Estimated by a model fitted to DFT

Within ML-estimated HSE06, As on the Si site paired with Li in place of one Si atom in β-Si3N4 (space group P63/m) is found to have a charge-conserving binding energy for As_Si(+1) + Li_Si(-1) → As_Si–Li_Si(0) of 1.16 eV.
Within estimated HSE06, a complex of Sc in place of one Ge atom and a Cr interstitial in argutite (GeO2) is found to have a binding energy when E_F lies at the conduction band's bottom of 0.49 eV.